Compound  Symmetry  Theory  r²SCAN energy gap with spin-orbit interaction [eV]
CsCuBeS2  Cmme, orthorhombic  ML-r²SCAN + spin-orbit coupling  2.09
Ba2MgAsP  Pmmn, orthorhombic  ML-r²SCAN + spin-orbit coupling  0.93